Estimates from a network trained on simulations for known or invented materials (not simulated directly).

compound  symmetry  system  theory  remark  result
Zn8Co15ScS32  R-3m, no. 166  -  ML-r²SCAN+rVV10  -  direction-averaged phonon thermal conductivity of the isotopically pure crystal at room temperature from the Boltzmann transport equation with r2SCAN 18.6 W/(m·K)
Ca2Al5Sb5P  I4mm  -  ML-r²SCAN  -  plasma energy ħω_p 2.96 eV
Al3AsSe3  Cm, no. 8  -  ML-HSE  -  high-frequency dielectric constant ε∞ 6.02
Nb2O5(100) covered by Gd2O3(110)  -  -  ML-r²SCAN+rVV10 with HSE06 band edges  4f levels left out  VBM of Gd2O3 relative to Nb2O5 0.34 eV
ZrSc3Fe16Ge8  Pmmm, no. 47  -  ML-r²SCAN  -  shear modulus μ 62 GPa
CsNiPd14BSe2  P1, no. 1  (001) surface  ML-RPBE  -  RPBE-calculated hydrogen adsorption energy ΔE_H* -0.06 eV
In0.0625Ga0.9375Sb/CdS heterojunction, coherently strained to (001)-oriented InP  -  -  ML-HSE06+SOC  this method failed a lab check  CBM of CdS relative to In0.0625Ga0.9375Sb -0.71 eV
AlAs0.9375P0.0625/AlAs0.8125P0.1875 on Si0.25Ge0.75(001)  -  -  ML-HSE06+SOC  this method failed a lab check  VBM of AlAs0.9375P0.0625 relative to AlAs0.8125P0.1875 0.06 eV
stack of two NiC4N2H8O4 monolayers  -  -  ML-r²SCAN+rVV10  this method failed a lab check  ideal work of separation 0.549 J/m²
largely disordered CdSc on amorphous HfSiO4  -  -  ML-r²SCAN  a learned potential made the glass; this method failed a lab check  eWF 3.67 eV
C18H20N8O2Pd  P-1, no. 2  neutral H vacancy (VH), under hydrogen-rich conditions  ML-r²SCAN  -  formation enthalpy 1.79 eV
ordered Cs0.125Rb0.875Mn2CrO6  P-1, no. 2  -  ML-r²SCAN  -  predicted energy gap 0.56 eV
ZrNb2Al2  P4/mbm, no. 127  (311) surface  ML-r²SCAN  -  specific surface energy 2.19 J/m²
Hf2Ta2C3  R-3m, no. 166  -  ML-GGA-PBEsol  -  predicted energy gap 0.00 eV
β-Al0.75Ga1.25O3/β-In0.25Ga1.75O3 heterojunction, coherently strained to (001)-oriented β-Al1.25In0.25Ga0.5O3  -  -  an ML model of a dielectric-dependent hybrid+SOC  this method failed a lab check  CBM of β-In0.25Ga1.75O3 relative to β-Al0.75Ga1.25O3 -0.86 eV
amorphous Al39P31Hf19B11  -  -  ML-r²SCAN  a learned potential made the glass  density 5.71 g/cm^3